* Pm-3m Pd3Sn(111)/Pnma SnSe(100) contact: ML-r²SCAN+rVV10 with HSE06 band edges (remark: this method failed a lab check) n-type Schottky barrier 0.34 eV
* P63/mmc Ru(0001) on C2/c CaAl4O7(110): ML-r²SCAN+rVV10 with HSE06 band edges (remark: this method failed a lab check) n-type Schottky barrier 2.32 eV
* Im-3m W(100)/Pnma Ca2SiO4(100) contact: ML-r²SCAN+rVV10 with HSE06 band edges (remark: this method failed a lab check) n-type Schottky barrier 1.26 eV
* Fm-3m Al(110)/Pm-3m KMgF3(100) contact: ML-r²SCAN+rVV10 with HSE06 band edges (remark: this method failed a lab check) n-type Schottky barrier 3.30 eV
* I4/mmm ZrH2(112)/Pm-3m KHgF3(110) contact: ML-r²SCAN+rVV10 with HSE06 band edges (remark: this method failed a lab check) n-type Schottky barrier 0.10 eV
* I4/mmm NbPd3(101) on Pnma MoO3(100): ML-r²SCAN+rVV10 with HSE06 band edges (remark: this method failed a lab check) n-type Schottky barrier 0.17 eV
* I4/mmm Pt2Si(100)/P4_2/mnm ZnF2(110) contact: ML-r²SCAN+rVV10 with HSE06 band edges (remark: this method failed a lab check) n-type Schottky barrier 1.72 eV
* I4/mcm W2B(101)/Fm-3m CaO(100) contact, lattice match 2: ML-r²SCAN+rVV10 with HSE06 band edges (remark: this method failed a lab check) n-type Schottky barrier 1.65 eV